Estimated by a model fitted to DFT

formula, space group, case, theory, remark, result
BeO, P63mc, "Ge interstitial in the +2 charge state, wurtzite", surrogate r2SCAN, -, energy barrier for diffusion (excluding formation) 1.67 eV
4H-SiC, -, arsenic in place of one silicon atom paired with rhenium replacing a carbon atom, ML-estimated HSE06, shallow levels aren't counted, thermodynamic charge transition level (+3/+2) from the valence band 0.73 eV
rutile GeO2, -, one Be atom in place of a host Ge atom in the first coordination shell of one F atom in place of a host O atom, estimated HSE06, -, stabilization energy of the pair in Be_Ge(0) + F_O(+1) → Be_Ge–F_O(+1) 0.82 eV
alpha-quartz SiO2, -, substitutional N on the O sublattice beside substitutional Ca on the Si sublattice, ML-estimated HSE06, shallow levels aren't counted, transition level above valence band (-1/-2) 4.86 eV
diamond cubic Si, Fd-3m, Se_Si substitutional defect next to an interstitial K atom, ML-estimated HSE06, shallow levels aren't counted, location of ε(+3/+2) above the valence band edge 0.01 eV
diamond-cubic Ge, -, As_Ge-K_i pair, ML-predicted HSE06, -, E_B (neutral) 0.11 eV
wurtzite ZnO, -, manganese on the zinc site beside a Mg_Zn substitution, ML-estimated HSE06, -, binding energy of the complex formed via Mg_Zn(0) + Mn_Zn(+1) → Mg_Zn–Mn_Zn(+1) 0.05 eV
zinc-blende InP, -, Ga at a P site paired with the P vacancy, ML-HSE06, -, fixed-charge binding energy for Ga_P(0) + v_P(+1) → Ga_P–v_P(+1) 0.73 eV
"SiGe, ordered as zinc blende (the real alloy is random)", -, nearest-neighbour pair of the Cr_Si substitutional defect and a single Ga atom replacing Ge, ML-predicted HSE06, shallow levels aren't counted, E(0/-1) − E_VBM 0.48 eV
fluorite CaF2, -, Y on Ca's site next to interstitial C, ML-predicted HSE06, -, charge-conserving binding energy for Y_Ca(+1) + C_i(+2) → Y_Ca–C_i(+3) -0.68 eV
baddeleyite-type HfO2, -, Nb on Hf's site next to Zr on Hf's site, surrogate HSE06, -, "energy lowering upon pairing, Nb_Hf(+1) + Zr_Hf(0) → Nb_Hf–Zr_Hf(+1) 0 eV"
c-In2O3, -, Fe replacing an In atom paired with a H interstitial, ML-predicted HSE06, -, complex binding energy with E_F at the host's own trapped hole's level -0.18 eV
rutile TiO2, -, 1NN complex of an empty Ti lattice site with a single Sc atom replacing Ti, ML-HSE06, shallow levels aren't counted, (-1/-5) level measured from the valence band maximum 1.16 eV
zircon-type ZrSiO4, -, first-neighbour pair formed by one Ni atom in an interstitial position and the Cl interstitial, ML-HSE06, -, "complex binding energy, Cl_i(0) + Ni_i(+1) → Cl_i–Ni_i(+1) 0.74 eV"
cubic Sc2O3, Ia-3, first-neighbour pair formed by Zn occupying one Sc site and Sr on the Sc sublattice, estimated HSE06, shallow levels aren't counted, -1/-2 level relative to the VBM 1.52 eV
"Hf0.5Zr0.5O2 in hafnia's polar orthorhombic form, with Hf and Zr in alternate (001) planes", -, nearest-neighbour pair of a single Co interstitial and a vacancy left by a missing Zr atom, ML-estimated HSE06, -, binding energy for v_Zr(-4) + Co_i(0) → v_Zr–Co_i(-4) 1.42 eV
ZnTe, -, "interstitially diffusing Pt in the 0 charge state, zinc-blende", ML-predicted HSE06, -, activation energy for migration 0.66 eV
zinc-blende GaAs, -, one O atom in place of a host As atom paired with Na occupying one Ga site at nearest-neighbour distance, surrogate HSE06, -, binding energy (positive if they attract) (Fermi level at mid-gap) 2.02 eV
β-Ga2O3, C2/m, As_Ga-Sb_Ga complex, ML-estimated HSE06, -, complex binding energy for total charge +2 0.26 eV
rock-salt MgO, -, substitutional Sc on the Mg site paired with a single Be atom replacing Mg at nearest-neighbour distance, surrogate HSE06, -, "complex binding energy, Be_Mg(-1) + Sc_Mg(0) → Be_Mg–Sc_Mg(-1) 0.75 eV"
ZnSe, -, "Mo atom at an interstitial site with charge +1, zinc-blende", ML-estimated HSE06, -, migration barrier 0.98 eV
orthorhombic Si2N2O, -, 1NN complex of the Ge-on-Si substitution with substitutional Al on the Si site, ML-HSE06, -, binding energy (positive if they attract) (Al_Si(-1) + Ge_Si(-2) → Al_Si–Ge_Si(-3)) -1.05 eV
monoclinic ZrO2, -, Ca at a site normally held by Zr as a nearest neighbour of a single Sn atom replacing Zr, surrogate HSE06, -, stabilization energy of the pair in Ca_Zr(-2) + Sn_Zr(0) → Ca_Zr–Sn_Zr(-2) 0.16 eV
alpha-Al2O3, -, one Cu atom in an interstitial position directly beside Fe substituting for Al, ML-estimated HSE06, -, Fermi-level-dependent binding energy at mid-gap 0.92 eV
hexagonal La2O3, -, Ta_La-H_i complex, ML-predicted HSE06, -, "complex binding energy, Ta_La(+2) + H_i(+1) → Ta_La–H_i(+3) 0.33 eV"
wurtzite GaN, P63mc, Nb on Ga's site next to a vacancy of Ga, estimated HSE06, shallow levels aren't counted, +2/+1 transition level relative to the CBM (downward) 2.88 eV
bulk 2H-MoS2, -, copper at a molybdenum site next to manganese in place of one molybdenum atom, ML-estimated HSE06, -, binding energy associated with Cu_Mo(-2) + Mn_Mo(0) → Cu_Mo–Mn_Mo(-2) 0.59 eV
HfSiO4, I41/amd, Ge on Si's site next to Mg on Si's site, surrogate HSE06, -, binding energy (positive if they attract) (Ge_Si(0) + Mg_Si(-2) → Ge_Si–Mg_Si(-2)) 0 eV
beta-Si3N4, -, complex of the Sb-on-Si substitution and the B-on-Si substitution at nearest-neighbour separation, ML-estimated HSE06, -, binding energy of the 0 complex 0.87 eV
WS2, P63/mmc, "interstitial Cl diffusion, bulk 2H, charge -1", ML-r2SCAN, -, energy barrier for diffusion (excluding formation) 1.12 eV
InGaAs2, P-4m2, "Ru atom at an interstitial site, q = +1, ordered zinc-blende", surrogate r2SCAN, -, kinetic barrier to long-range diffusion 0.63 eV
wurtzite AlN, -, interstitial O atom and the Si-on-Al substitution on neighbouring sites, estimated HSE06, shallow levels aren't counted, (+1/-1) level measured from the valence band maximum 2.64 eV